Machine-learning estimates for real and hypothetical materials

P-3m1 CaZn2P2(0001) on F-43m YNiSb(100) by ML-r²SCAN+rVV10 with HSE06 band edges → VBO (film − the substrate) -0.50 eV
BaSrScRuO6 (P21/c, #14) by ML-DFT (r2SCAN) → average electron effective mass 0.80 mₑ
FrNb(PO4)2 (101) surface (C2/m, #12), from the bulk band edges by ML-hybrid DFT (HSE06) → VBM depth below vacuum 8.76 eV
ScFe15Ir2RuPt40 (P1, #1) by ML-DFT (r2SCAN) → plasma frequency 3.00 eV